Machine-learning estimates for real and hypothetical materials.

We ran ML-r2SCAN meta-GGA on orthorhombic Pt2Pd5V [Pbam, orthorhombic] and found that its phonon band centre is 143 1/cm. When orthorhombic InSrF5 [P2_12_12_1, orthorhombic] is calculated with ML-r²SCAN+U and HSE06, the electronic polarisability is 6.70 Å³ per formula unit. We ran ML-r²SCAN+rVV10 on cubic Zn3Mg12CuSe16 [I-43m, cubic] and found that its magnetization is 0.011 T. When BiInO3 [P63/mmc] is calculated with ML-r2SCAN meta-GGA, the Debye temperature is 312 K. We ran ML-r2SCAN meta-GGA on tetragonal Ir2MnTa [P4_2/mmc, tetragonal] and found that its imaginary part of the interband dielectric function at 1.25 eV is 32.3. We ran ML-r2SCAN meta-GGA on monoclinic Ag2Ba2La3 [C2/m, monoclinic] and found that its energy of the lowest plasmon mode is 8.8 eV. We ran ML-r2SCAN meta-GGA on orthorhombic CuCo3Ti4 [Pmmm, orthorhombic] and found that its imaginary part of the interband dielectric function at 1.25 eV is 18.6. When orthorhombic Nb7Al8Zn8Si8Pd [Pnma, orthorhombic] is calculated with ML-r2SCAN meta-GGA, the Debye temperature is 531 K. We ran ML-r²SCAN+rVV10 on orthorhombic HgRbSeBr [Fdd2, orthorhombic] and found that its estimated V(∂E_g^dir/∂V) is 0.02 eV. When orthorhombic CaCl4O7 [Pmn2_1, orthorhombic] is calculated with ML-r2SCAN meta-GGA, the electronic polarisability is 16.9 Å³ per formula unit. We ran ML-r²SCAN + SOC on monoclinic Si22H28F2O9 [C2, monoclinic] and found that its r2SCAN gap with SOC is 3.22 eV. When Ba2PtSn2 [C2/m] is calculated with ML-r2SCAN meta-GGA, the imaginary part of the interband dielectric function at 0.75 eV is 20.6. When ZrV3C [Pnma] is calculated with ML-r2SCAN meta-GGA, the hyperbolic bandwidth is 0.000 eV. When orthorhombic Sn4Cu4Gd3 [Immm, orthorhombic] is calculated with ML-r2SCAN meta-GGA, the total solar absorptance of an opaque surface is 50.2 %. We ran ML-r2SCAN meta-GGA on hexagonal Ga6ZrAl2 [P6/mmm, hexagonal] and found that its Poisson ratio (ν) is 0.347. When tetragonal MnNaK2F6 [I4/mmm, tetragonal] is calculated with ML-r²SCAN+U, the estimated minimum vertical gap between the valence and conduction bands is 1.70 eV. When ScAg9Al2 [I41/amd] is calculated with ML-r2SCAN meta-GGA, the product of bulk resistivity and mean free path (ρ_0λ) along the optimal axis is 15.0 ×10⁻¹⁶ Ω m². When Hg3SbS4Br [P63mc] is calculated with ML-r²SCAN shifted to the HSE06 gap, the refractive index n_c at 589 nm is 2.62. We ran ML-r2SCAN meta-GGA on triclinic K2Sb2O5 [P1, triclinic] and found that its atomic volume is 17.6 Å^3/atom. We ran ML-r2SCAN meta-GGA on rhombohedral WZn2CaO6 [R3, rhombohedral] (at a temperature of 300 K) and found that its lattice component of thermal conductivity (κ_l) is 1.98 W/m-K. We ran ML-r2SCAN meta-GGA on rhombohedral SnBiLi2S4 [R3m, rhombohedral] and found that its real part of the relative permittivity at 633 nm is 9.5. We ran ML-r²SCAN+rVV10 on orthorhombic Hf2Ge2SeS [Imm2, orthorhombic] and found that its total solar absorptance of an opaque surface is 54.6 %. We ran ML-r2SCAN meta-GGA on cubic ZrAl3Si7Pd21 [F-43m, cubic] and found that its total DOS at the Fermi energy calculated with SOC is 0.287 per eV per atom. When monoclinic Nb3SbO9 [Cc, monoclinic] is calculated with ML-r2SCAN meta-GGA, the elastic stiffness constant C12 is 28 GPa.